Values estimated by a neural network for real and hypothetical materials:

With an ML model of a learned potential, we obtain for amorphous La-Ti-Si-O (cation ratio La:Ti:Si = 46:38:16) a density of 5.1 g/cm³.
With ML-DFT-r2SCAN, we obtain for tetragonal ordered SrNi2Sn1.5Ge0.5 (P-4m2) a shear modulus of 31 GPa.
With ML-r2SCAN+rVV10, we obtain for MoSe2(0001)/AlInN2(100) [wurtzite (11-20)] (remark: this method failed a lab check) a work of separation of 0.5 J/m².
With ML-r2SCAN+rVV10 with HSE06 band edges, we obtain for a Ru2Si(010)/YCrO3(100) stack, lattice match 2 (remark: this method failed a lab check) an electron barrier of 1.9 eV.
With ML-DFT-HSE06, we obtain for tetragonal AcCrN3 (P4mm) an estimated band gap of 0.1 eV.
With ML-DFT-r2SCAN, we obtain for a dilute Ag dopant in beta-tungsten a heat of solution from its element of 2.4 eV.
Calculations on NiCo2P2 (P3221) with ML-DFT-r2SCAN yield an estimated band gap of 0.0 eV.
With ML-DFT-r2SCAN, we obtain for tetragonal Th6Zr4Ni5N15 (P42/mmc) an estimated band gap of 0.0 eV.
With ML-DFT-r2SCAN, we obtain for amorphous iridium-silicon-boron (67 at.% Ir, 16 at.% Si and 17 at.% B) (remark: a learned potential made the glass; the modulus is about 15% above a fully relaxed glass's) a Young's modulus of 169 GPa.
Calculations on V_{Hg} migration in tetragonal ordered Hg0.5Zn0.5Se (P-4m2) (ion charge: 2, path: the easiest) with ML-HSE06 on a learned potential's paths yield a migration barrier of 1.0 eV.
Calculations on the (010) surface of SrGa2O4 (Pna21) with ML-DFT-r2SCAN yield a surface energy of 1.2 J/m2.
With ML-DFT-r2SCAN, we obtain for the cubic LiNiGaAl(110) surface (F-43m) an adsorption energy of F by r2SCAN of -1.9 eV.
Calculations on a neutral O vacancy in monoclinic Ag2Ti6O13 (C2/m) (O-rich limit) with ML-DFT-r2SCAN yield a formation energy of 3.8 eV.
With ML-r2SCAN with HSE06 band edges, we obtain for I on Te's site in TeO2 (Fdd2) (remark: further charges may be stable) a transition level above valence band (0/-1) of 2.6 eV.
Calculations on Ce3BiSe2Cl4O2 (Pmm2) with ML-r2SCAN+U yield a hole mass of 25 m_e.
Calculations on LaNi3 on a GaAs(100) substrate with ML-DFT-r2SCAN yield an interface energy of -1.2 J/m².